Estimates from a network trained on simulations for known or invented materials (not first-principles results).

P4mm BaTiO3(110) on Fm-3m BaS(100) was studied in ML-r²SCAN+rVV10 (remark: this method failed a lab check), where its ideal work of separation equals 0.6 J m⁻².

hexagonal C (0001) on InAlZnO4 (11-20) [R3m] was studied in ML-r²SCAN+rVV10 (remark: this method failed a lab check), where its ideal work of separation equals 0.4 J m⁻².

ZrSiS (001) on CdZnTe2 (112) [zincblende (110)], lattice match 3 was studied in ML-r²SCAN+rVV10 (remark: this method failed a lab check), where its ideal work of separation equals 0.2 J m⁻².

Sr3P4 (010) on GaP (110) was studied in ML-r²SCAN+rVV10 (remark: this method failed a lab check), where its ideal work of separation equals 0.8 J m⁻².

ZnSe (110) on Al5C3N (0001) was studied in ML-r²SCAN+rVV10 (remark: this method failed a lab check), where its ideal work of separation equals 0.4 J m⁻².

ZrN (100) on GaAs (110) was studied in ML-r²SCAN+rVV10 (remark: this method failed a lab check), where its ideal work of separation equals 1.3 J m⁻².

Fm-3m PbS(100) on P63/mmc AuSn(10-10) was studied in ML-r²SCAN+rVV10 (remark: this method failed a lab check), where its ideal work of separation equals 0.6 J m⁻².

Within ML-r²SCAN+rVV10, P21/m HfTe3(001) on F-43m SiC(110) (remark: this method failed a lab check) is found to have an ideal work of separation of 0.6 J m⁻².

P-3m1 CaZn2As2(0001) on P63mc AlN(10-10) was studied in ML-r²SCAN+rVV10 (remark: this method failed a lab check), where its ideal work of separation equals 1.4 J m⁻².

Within ML-r²SCAN+rVV10, tetragonal YSi2 (001) on SrNb2O6 (010) (remark: this method failed a lab check) is found to have an ideal work of separation of 1.0 J m⁻².

Within ML-r²SCAN+rVV10, P-3m1 Ti2O(0001) on Pnnm FeSe2(101) (remark: this method failed a lab check) is found to have an ideal work of separation of 3.4 J m⁻².

Within ML-r²SCAN+rVV10, Ni3Sn4 (001) on Ba2CaWO6 (112) (remark: this method failed a lab check) is found to have an ideal work of separation of 1.1 J m⁻².

Within ML-r²SCAN+rVV10, Se (10-10) on Cu (111) (remark: this method failed a lab check) is found to have an ideal work of separation of 1.5 J m⁻².

AlF3 (01-12) on cubic CdS (100), lattice match 2 was studied in ML-r²SCAN+rVV10 (remark: this method failed a lab check), where its ideal work of separation equals 0.7 J m⁻².

Within ML-r²SCAN+rVV10, TiC (100) on MnSb (10-11) (remark: this method failed a lab check) is found to have an ideal work of separation of 1.9 J m⁻².

TiO2 (100) [P42/mnm] on GaP (110) was studied in ML-r²SCAN+rVV10 (remark: this method failed a lab check), where its ideal work of separation equals 0.5 J m⁻².

Within ML-r²SCAN+rVV10, Fd-3m Lu2Ti2O7(110) on P63/mmc CaIn2P2(10-10) (remark: this method failed a lab check) is found to have an ideal work of separation of 0.7 J m⁻².

Within ML-r²SCAN+rVV10, CoGa (110) on SrO (100), lattice match 2 (remark: this method failed a lab check) is found to have an ideal work of separation of 0.7 J m⁻².

I4/mmm In(101) on P63/mmc Mg(0001), fit 2 was studied in ML-r²SCAN+rVV10 (remark: this method failed a lab check), where its ideal work of separation equals 1.1 J m⁻².

Within ML-r²SCAN+rVV10, PdTe (10-10) on Ho (10-11) (remark: this method failed a lab check) is found to have an ideal work of separation of 3.1 J m⁻².

SrF2 (111) on Ba3V2O8 (0001) was studied in ML-r²SCAN+rVV10 (remark: this method failed a lab check), where its ideal work of separation equals 0.4 J m⁻².

Ni3Si (100) on Ru (10-10) was studied in ML-r²SCAN+rVV10 (remark: this method failed a lab check), where its ideal work of separation equals 5.4 J m⁻².

Within ML-r²SCAN+rVV10, TiC (100) on cubic GaN (100), lattice match 2 (remark: this method failed a lab check) is found to have an ideal work of separation of 3.1 J m⁻².

Sc2S3 (001) on CuAlS2 (110) was studied in ML-r²SCAN+rVV10 (remark: this method failed a lab check), where its ideal work of separation equals 1.1 J m⁻².